At the ML-DFT-r2SCAN level, Cu6NbS8V (space group #115) shows an electron polaron effective mass of 1.7 m0.
At the ML-r²SCAN+rVV10 and r²SCAN level, CuH6IN2 (space group #15) shows an electron polaron effective mass of 0.7 m0.
According to ML-r²SCAN+rVV10 and r²SCAN, BaS4Sr3 (space group #221) has an electron polaron effective mass of 0.7 m0.
At the ML-r²SCAN+rVV10 and r²SCAN level, GeIn2S3 (space group #25) shows an electron polaron effective mass of 0.4 m0.
According to ML-DFT-r2SCAN, CrCu3I3O (space group #8) has an electron polaron effective mass of 1.9 m0.
According to ML-DFT-r2SCAN, InWN3 (space group P21/m) has an electron polaron effective mass of 0.9 m0.
According to ML-r²SCAN+rVV10 and r²SCAN, Ba2BiCa2SbSe (space group #107) has an electron polaron effective mass of 0.32 m0.
At the ML-DFT-r2SCAN level, LaO6SbSrZn (space group #2) shows an electron polaron effective mass of 0.7 m0.
At the ML-DFT-r2SCAN level, La8LuSc5Al2O24 (space group P-1) shows an electron polaron effective mass of 5 m0.
According to ML-DFT-r2SCAN, HgMgS4Zn2 (space group #121) has an electron polaron effective mass of 0.24 m0.
At the ML-r²SCAN+rVV10 and r²SCAN level, AgGa3P2Se2 (space group #115) shows an electron polaron effective mass of 0.11 m0.
At the ML-DFT-r2SCAN level, CaO14S5Si4Y4 (space group #4) shows an electron polaron effective mass of 5 m0.
According to ML-r²SCAN+rVV10 and r²SCAN, AgCdS3Y (space group #11) has an electron polaron effective mass of 0.5 m0.
According to ML-DFT-r2SCAN, Ca5Ga6O14 (space group #36) has an electron polaron effective mass of 0.6 m0.
At the ML-r²SCAN+rVV10 and r²SCAN level, AgFO3Sc2 (space group #11) shows an electron polaron effective mass of 1.4 m0.
At the ML-DFT-r2SCAN level, BiGaPd2Pr2 (space group #122) shows an electron polaron effective mass of 0.5 m0.
At the ML-r²SCAN+rVV10 and r²SCAN level, Y2ZnSe4 (space group Fd-3m) shows an electron polaron effective mass of 0.23 m0.
At the ML-DFT-r2SCAN level, CuScSe3Sr (space group #9) shows an electron polaron effective mass of 0.9 m0.
According to ML-r²SCAN+rVV10 and r²SCAN, As6GeNb2S12Se3 (space group #2) has an electron polaron effective mass of 0.9 m0.
At the ML-DFT-r2SCAN level, Ba3N5Y3 (space group #15) shows an electron polaron effective mass of 0.7 m0.
At the ML-DFT-r2SCAN level, Al6BaMg4O15 (space group #120) shows an electron polaron effective mass of 4.0 m0.
According to ML-DFT-r2SCAN, CsRbTcF6 (space group P-31c) has an electron polaron effective mass of 14 m0.
At the ML-DFT-r2SCAN level, Au2MgO4 (space group I41/amd) shows an electron polaron effective mass of 1.7 m0.
According to ML-r²SCAN+rVV10 and r²SCAN, AgAs4Ba6Bi3Ca10Se5 (space group #107) has an electron polaron effective mass of 0.5 m0.
According to ML-DFT-r2SCAN, Cu2GaSSe3V (space group #1) has an electron polaron effective mass of 1.7 m0.
According to ML-r²SCAN+rVV10 and r²SCAN, DyKSe2 (space group #166) has an electron polaron effective mass of 0.7 m0.
At the ML-DFT-r2SCAN level, CdMo2N2O7Ra3 (space group #166) shows an electron polaron effective mass of 4 m0.
At the ML-r²SCAN+rVV10 and r²SCAN level, Au3Ga3Li2S4 (space group #1) shows an electron polaron effective mass of 0.4 m0.
At the ML-DFT-r2SCAN level, LaPS3 (space group Pna21) shows an electron polaron effective mass of 3.8 m0.
According to ML-DFT-r2SCAN, LaNbO6Sr2 (space group #12) has an electron polaron effective mass of 1.9 m0.
At the ML-r²SCAN+rVV10 and r²SCAN level, Br3RbSr (space group #62) shows an electron polaron effective mass of 0.8 m0.
At the ML-r²SCAN+rVV10 and r²SCAN level, Mn3SSe2 (space group #1) shows an electron polaron effective mass of 1.4 m0.